# Machine-learning estimates for materials that may not exist (not first-principles results)

We ran ML-DFT (r2SCAN) on Sc20Co3Ni6Pd4Rh2 in I4/mmm and found that its plasma frequency is 3.22 eV.
When Hf12Ti3Ge3Bi22 in P3m1 is calculated with ML-DFT (r2SCAN), the plasma frequency is 2.48 eV.
We ran ML-DFT (r2SCAN) on BaLa2 in C2/m and found that its plasma frequency is 1.95 eV.
We ran ML-DFT (r2SCAN) on TiNbPdFe in P4mm and found that its plasma frequency is 4.08 eV.